Estimated by a model fitted to DFT

silicon, defect pair of a nitrogen interstitial defect and palladium at a substitutional site by ML-estimated HSE06 hybrid DFT -> binding energy (positive if they attract) (Pd_Si(0) + N_i(+1) → Pd_Si–N_i(+1)) 1.28 eV
rutile titanium dioxide (space group No. 136), defect pair of a copper interstitial defect and magnesium substituting for titanium by ML-estimated HSE06 hybrid DFT (remark: shallow levels aren't counted) -> transition level below conduction band (0/-1) 1.5 eV
magnesium oxide, defect pair of a cobalt interstitial defect and lithium substituting for magnesium by ML-predicted HSE06 hybrid DFT -> binding energy (positive if they attract) (Li_Mg(-1) + Co_i(+1) → Li_Mg–Co_i(0)) 0.84 eV
3C-silicon carbide (space group No. 216), indium interstitial migration, 1+ charge state by surrogate HSE06 hybrid DFT -> migration barrier 2.22 eV
baddeleyite (zirconia), defect pair of the oxygen self-interstitial and yttrium substituting for zirconium by ML-estimated HSE06 hybrid DFT -> binding energy (positive if they attract) (Y_Zr(0) + O_i(+2) → Y_Zr–O_i(+2)) 0.77 eV
GaN (space group P63mc), Co migration by the interstitial mechanism, wurtzite, charge 0 by estimated HSE06 hybrid DFT -> migration barrier 0.73 eV
cubic boron arsenide, defect pair of a copper interstitial defect and carbon substituting for arsenic by ML-predicted HSE06 hybrid DFT -> binding energy (positive if they attract) (Fermi level at the conduction band's bottom) 0.82 eV
quartz (silica) (space group No. 154), defect pair of tellurium substituting for oxygen and phosphorus substituting for silicon by ML-predicted HSE06 hybrid DFT (remark: shallow levels aren't counted) -> transition level above valence band (+3/+2) 0.16 eV
wurtzite AlN (space group P63mc), vacancy of Al next to a vacancy of Al by estimated HSE06 hybrid DFT -> binding energy (positive if they attract) (v_Al(-3) + v_Al(-2) → v_Al–v_Al(-5)) -1.85 eV
hexagonal lanthanum oxide (space group No. 164), palladium interstitial migration, 3+ charge state by estimated r2SCAN meta-GGA -> migration barrier 1.62 eV
α-alumina, defect pair of the oxygen self-interstitial and tantalum substituting for aluminum by ML-HSE06 hybrid DFT -> binding energy (positive if they attract) (Ta_Al(-2) + O_i(-2) → Ta_Al–O_i(-4)) 0.07 eV
alpha-quartz GeO2 (space group P3121), Ni on Ge's site next to Ta on Ge's site by ML-HSE06 hybrid DFT -> binding energy (positive if they attract) (Ni_Ge(0) + Ta_Ge(+1) → Ni_Ge–Ta_Ge(+1)) 0.27 eV
SnO2 (space group P42/mnm), Cd migration by the vacancy mechanism, rutile, on Sn's site, paired with a vacancy of Sn, charge -6 by ML-predicted r2SCAN meta-GGA -> migration barrier 2.07 eV
gallium arsenide, defect pair of an arsenic vacancy and lanthanum substituting for gallium by surrogate HSE06 hybrid DFT (remark: shallow levels aren't counted) -> transition level below conduction band (+1/-1) 0.58 eV
2H-WS2 (space group P63/mmc), Al on W's site next to In on W's site by estimated HSE06 hybrid DFT -> binding energy (positive if they attract) (Al_W(-1) + In_W(-1) → Al_W–In_W(-2)) -0.31 eV
bixbyite indium oxide (space group No. 206), defect pair of germanium substituting for indium and arsenic substituting for oxygen by ML-predicted HSE06 hybrid DFT (remark: shallow levels aren't counted) -> transition level below conduction band (+4/+2) 1.37 eV
beta-silicon nitride, silicon–nitrogen divacancy by ML-estimated HSE06 hybrid DFT (remark: shallow levels aren't counted) -> transition level above valence band (+1/0) 0.93 eV
cubic diamond (carbon), defect pair of a lithium interstitial defect and aluminum at a substitutional site by ML-predicted HSE06 hybrid DFT -> binding energy (positive if they attract) (Al_C(0) + Li_i(+1) → Al_C–Li_i(+1)) 1.33 eV
zincblende boron nitride (space group No. 216), ruthenium interstitial migration, 3+ charge state by ML-predicted r2SCAN meta-GGA -> migration barrier 2.88 eV
zircon (ZrSiO4), defect pair of niobium substituting for zirconium and calcium substituting for silicon by ML-HSE06 hybrid DFT (remark: shallow levels aren't counted) -> transition level above valence band (+2/+1) 0.52 eV
zinc telluride, defect pair of an iron interstitial defect and a cobalt interstitial defect by ML-HSE06 hybrid DFT -> binding energy (positive if they attract) (between neutral defects) 0.25 eV
monoclinic HfO2 (space group P21/c), Lu on Hf's site next to interstitial N by ML-estimated HSE06 hybrid DFT -> binding energy (positive if they attract) (Lu_Hf(-1) + N_i(0) → Lu_Hf–N_i(-1)) 0.23 eV
2H-molybdenum disulfide (space group No. 194), defect pair of a sulfur vacancy and silicon substituting for molybdenum by ML-HSE06 hybrid DFT -> binding energy (positive if they attract) (Si_Mo(-1) + v_S(0) → Si_Mo–v_S(-1)) 0.71 eV
cubic yttrium oxide, defect pair of phosphorus substituting for yttrium and manganese substituting for yttrium by ML-estimated HSE06 hybrid DFT -> binding energy (positive if they attract) (Mn_Y(-2) + P_Y(-2) → Mn_Y–P_Y(-4)) 0.05 eV
aluminum arsenide, defect pair of lutetium substituting for aluminum and indium substituting for aluminum by ML-HSE06 hybrid DFT -> binding energy (positive if they attract) (between neutral defects) -0.03 eV
gallium phosphide, defect pair of a hydrogen interstitial defect and indium substituting for gallium by ML-estimated HSE06 hybrid DFT -> binding energy (positive if they attract) (between neutral defects) 0.02 eV
Sc2O3 (space group Ia-3), F migration by the interstitial mechanism, bixbyite, charge -1 by ML-estimated r2SCAN meta-GGA -> migration barrier 1.6 eV
hafnium silicate (space group No. 141), defect pair of a cobalt interstitial defect and strontium substituting for hafnium by ML-HSE06 hybrid DFT -> binding energy (positive if they attract) (between neutral defects) 8.54 eV
beta-gallium oxide, defect pair of cadmium substituting for gallium and carbon substituting for gallium by surrogate HSE06 hybrid DFT (remark: shallow levels aren't counted) -> transition level below conduction band (+2/+1) 3.74 eV
zinc-blende SiGe (space group F-43m), As on Ge's site next to a vacancy of Si, an ordered alloy by estimated HSE06 hybrid DFT (remark: shallow levels aren't counted) -> transition level above valence band (-1/-2) 0.86 eV
2H-tungsten diselenide, defect pair of zirconium substituting for tungsten and scandium substituting for tungsten by surrogate HSE06 hybrid DFT (remark: shallow levels aren't counted) -> transition level above valence band (-1/-2) 1.03 eV
HZO (space group No. 7), defect pair of nitrogen substituting for oxygen and indium substituting for zirconium, chemically ordered alloy by surrogate HSE06 hybrid DFT (remark: shallow levels aren't counted) -> transition level above valence band (0/-2) 2.17 eV